Surrogate-model predictions for possibly hypothetical materials (not simulated directly)

ML-r2SCAN+rVV10 gives the Td-WTe$_{2}$–1L-PbI$_{2}$ interface a unrelaxed work of separation of 0.19 J/m². ML-r2SCAN+rVV10 predicts that the Cu$_{3}$Au(111)–1L-SnO interface has a unrelaxed work of separation of 1.19 J/m². ML-r2SCAN+rVV10 predicts that the TiN(100)–1L-ZrNCl interface has a unrelaxed work of separation of 0.80 J/m². ML-r2SCAN+rVV10 predicts that the Rh(111)–1L-PbI$_{2}$ interface has a unrelaxed work of separation of 0.70 J/m². ML-r2SCAN+rVV10 gives monolayer arsenene on Cu(100) a unrelaxed work of separation of 1.23 J/m². ML-r2SCAN+rVV10 predicts that the Ru(10$\bar{1}$0)–1L-MoSi$_{2}$N$_{4}$ interface has a unrelaxed work of separation of 0.62 J/m². ML-r2SCAN+rVV10 gives monolayer WSi2N4 on PdBi2 a unrelaxed work of separation of 0.31 J/m². ML-r2SCAN+rVV10 predicts that the Ru(10$\bar{1}$0)–1L-BiOBr interface has a unrelaxed work of separation of 0.71 J/m². ML-r2SCAN+rVV10 predicts that the ZrC(100)–1L-WSe$_{2}$ interface has a unrelaxed work of separation of 0.49 J/m². ML-r2SCAN+rVV10 predicts that monolayer phosphorene on 1T-TaSe2 has a unrelaxed work of separation of 0.30 J/m². ML-r2SCAN+rVV10 gives the Ru(11$\bar{2}$0)–1L-GeSe interface a unrelaxed work of separation of 5.01 J/m². ML-r2SCAN+rVV10 gives the HfN(100)–1L-HfS$_{2}$ interface a unrelaxed work of separation of 1.98 J/m².